Surrogate-model predictions

ML-predicted r2SCAN predicts that interstitial W atoms with charge +1 in Al2O3 (corundum) has a migration enthalpy of 2.83 eV. ML-HSE06 gives interstitial Zr atoms in the +4 charge state in zinc-blende ZnTe a kinetic barrier to long-range diffusion of 1.65 eV. ML-estimated HSE06 predicts that the interstitial Br atom in the +3 charge state in polar orthorhombic HfO2 has an energy barrier for diffusion (excluding formation) of 1.88 eV. ML-predicted r2SCAN predicts that As_int, q = 0 in ZnS in F-43m (zinc-blende) has a migration energy of 0.68 eV.